Machine-learning estimates, not calculations

surrogate HSE06 predicts that Co on C's site next to F on C's site in 4H-SiC (remark: shallow levels aren't counted) has a 0/-1 thermodynamic level (from VBM) of 2.86 eV. surrogate HSE06 gives Zr on the Ga sublattice immediately neighbouring Na substituting for Ga in wurtzite GaN (P63mc) (remark: shallow levels aren't counted) a +1/0 level, VBM-referenced of 0.22 eV. surrogate HSE06 gives the Mg_Hf-Se_O pair in monoclinic HfO2 (remark: shallow levels aren't counted) a ε(+6/+4) − E_V of 0.49 eV. ML-HSE06 predicts that a La atom occupying an Al site paired with a Sn atom occupying an Al site in α-Al2O3 (remark: shallow levels aren't counted) has a transition level above valence band (-1/-2) of 8.08 eV.